Estimated by a model fitted to DFT

Formula & Space group & System & Functional & Result \\
\hline
α-Al2O3 & - & complex of B substituting for Al and one Na atom in an interstitial position at nearest-neighbour separation & ML-predicted HSE06 & energy lowering upon pairing, B_Al(-2) + Na_i(-1) → B_Al–Na_i(-3) 1.74 eV \\
4H-SiC & - & Zr on C's site next to interstitial H & estimated HSE06 & binding energy of the pair in charge state +2 0.79 eV \\
rutile GeO2 & - & Sb on Ge's site next to interstitial Na & ML-estimated HSE06 & binding energy at E_F = the conduction band's bottom -0.16 eV \\
β-Ga2O3 & C2/m & substitutional germanium on the gallium sublattice paired with zinc on the gallium site & ML-predicted HSE06 & binding energy in the neutral charge state 3.72 eV \\
cubic Sc2O3 & Ia-3 & C_Sc-N_O complex & ML-predicted HSE06 & pair binding energy at total charge +5 1.61 eV \\
wurtzite GaN & - & F on N's site next to Te on N's site & ML-HSE06 & energy lowering upon pairing, F_N(+2) + Te_N(+1) → F_N–Te_N(+3) -0.56 eV \\
ferroelectric orthorhombic HfO2 & - & N on O's site next to Nb on Hf's site & estimated HSE06 & binding energy (attraction positive) for N_O(-1) + Nb_Hf(0) → N_O–Nb_Hf(-1) 0.24 eV \\
wurtzite ZnO & - & one F atom in an interstitial position and the P_O substitutional defect on neighbouring sites & ML-predicted HSE06 & binding energy (positive if they attract) (P_O(+1) + F_i(0) → P_O–F_i(+1)) 2.22 eV \\
bulk 2H-WS2 & - & 1NN complex of F occupying one S site with substitutional Sn on the W site & surrogate HSE06 & binding energy (Fermi level at the conduction band's bottom) 0.9 eV \\
wurtzite AlN & P63mc & Mg on Al's site next to interstitial Co & ML-estimated HSE06 & binding energy (Fermi level at the valence band's top) 1.31 eV \\
rock-salt MgO & - & Al on Mg's site next to interstitial Fe & ML-predicted HSE06 & binding energy of the complex formed via Al_Mg(+1) + Fe_i(+3) → Al_Mg–Fe_i(+4) -1.12 eV \\
bixbyite In2O3 & - & lithium interstitial beside aluminum substituting for indium & ML-estimated HSE06 & binding energy (positive if they attract) (between neutral defects) 0.2 eV \\